All values below are estimates from a machine-learned model of what the named method would give, not calculations or measurements. Some random noise has been added.

Note on the Ta_i defect at the interface between Rh and Si(111) (remark: an idealized interface): segregation energy per atom (most stable interface position minus a position inside the semiconductor) with ML-r²SCAN is about -1.9 eV.
We report the ML-r2SCAN+rVV10 interfacial work of separation for an overlayer of Ga(010) on WSi-terminated W₅Si₃(110) (W5Si3 type) with B at an areal density of 9.0 nm^-2 at the buried interface (remark: this method has passed no lab check, and failed one on pairs that react) as 2.2 J/m².
The entry for one Zr atom in an interstitial position at the interface of NbIr on Si(110) (remark: an idealized interface) records the ML-r²SCAN segregation energy (final minus initial energy as the dopant leaves the semiconductor interior for the best interface site) as -2.5 eV.
As for substitutional C on the Si site at the interface between HfN and Si(100) (remark: an idealized interface), the interfacial segregation energy (energy at the preferred interface site, taking the semiconductor interior as zero) with ML-r²SCAN comes out at about -0.4 eV.
This section concerns the tantalum–gold complex (Ta_{Ti}–Au_{i}) in rutile (TiO2), whose binding energy (positive if they attract) (between neutral defects) in ML-HSE is 1.9 eV.
System: an O–vacancy defect pair (O_i–V_Ga) in CuAu-I ordered InGaAs2 (P-4m2, ordered arrangement of the alloy atoms); functional: ML-HSE; E_bind (positive means attraction) for neutral pair from neutral constituents: 1.33 eV.
According to ML-r²SCAN, the dopant segregation energy for a substitutional B atom at the interface of SiGe(100) with an overlayer of LaSi₂ (remark: an idealized interface) equals -0.6 eV.
Within ML-HSE, the pair binding energy for neutral pair from neutral constituents (> 0 is attractive) for Al-site Cd next to an interstitial S atom in zinc-blende AlAs comes to 1.0 eV.
Turning to the Nb(110)/Pb-terminated PbTiO₃(100) (tetragonal perovskite type) boundary decorated with a sheet density of 4.6e14 O atoms per cm² (remark: not checked against measurements), the ML-r²SCAN impurity-modified work of separation amounts to about 0.3 J/m².
